# Properties predicted by machine learning

ML-DFT (r2SCAN) run on K2NbSbO6 (P23) finished: r2SCAN-BTE orientationally averaged lattice thermal conductivity at 300 K in the isotopically pure limit = 1.46 W/(m·K)
ML-DFT (r2SCAN) run on LiGa(SO4)2 (C2/m), evaluated at temperature T = 300 K finished: isotopically pure κph = 2.58 W/(m·K)
ML-DFT (r2SCAN) run on Na2PtS2 (Cmc21), evaluated at temperature T = 300 K finished: isotopically pure κph = 2.93 W/(m·K)
ML-DFT (r2SCAN) run on KLiHfO3 (Cmcm), evaluated at temperature T = 300 K finished: isotopically pure κph = 5.4 W/(m·K)
ML-DFT (r2SCAN) run on LaSmGaAlO6 (Pc) finished: r2SCAN-BTE orientationally averaged lattice thermal conductivity at 300 K in the isotopically pure limit = 5.2 W/(m·K)
ML-DFT (r2SCAN) run on LaYGa2O6 (R3), temperature: 300 finished: r2SCAN-BTE orientationally averaged lattice thermal conductivity at 300 K in the isotopically pure limit = 3.21 W/(m·K)
ML-DFT (r2SCAN) run on Cs2Tl3NpO6 (C2/m), temperature: 300 finished: r2SCAN-BTE orientationally averaged lattice thermal conductivity at 300 K in the isotopically pure limit = 0.94 W/(m·K)
ML-DFT (r2SCAN) run on ZnBe2Te2S (Imm2), temperature: 300 finished: r2SCAN-BTE orientationally averaged lattice thermal conductivity at 300 K in the isotopically pure limit = 21.1 W/(m·K)
ML-DFT (r2SCAN) run on Lu15UW7SbO48 (P1), evaluated at temperature T = 300 K finished: isotopically pure κph = 3.4 W/(m·K)
ML-r²SCAN+rVV10 run on LuTlTeSe (R-3m), evaluated at temperature T = 300 K finished: isotopically pure κph = 0.94 W/(m·K)
ML-r²SCAN+rVV10 run on Mg3BeTe2Se2 (I-4), at 300 K finished: isotopically pure κph = 13.2 W/(m·K)
ML-r²SCAN+rVV10 run on ZrS2O8 (C2/c), temperature: 300 finished: r2SCAN-BTE orientationally averaged lattice thermal conductivity at 300 K in the isotopically pure limit = 1.81 W/(m·K)
ML-DFT (r2SCAN) run on C3H8N2S2 (P21/c) finished: r2SCAN-BTE orientationally averaged lattice thermal conductivity at 300 K in the isotopically pure limit = 1.36 W/(m·K)
ML-DFT (r2SCAN) run on LiZn3BS5 (I-42m), at 300 K finished: isotopically pure κph = 13.1 W/(m·K)
ML-DFT (r2SCAN) run on MgGeS3 (Pnma), evaluated at temperature T = 300 K finished: isotopically pure κph = 5.1 W/(m·K)
ML-DFT (r2SCAN) run on BaZn2V2O8 (R-3), evaluated at temperature T = 300 K finished: isotopically pure κph = 2.22 W/(m·K)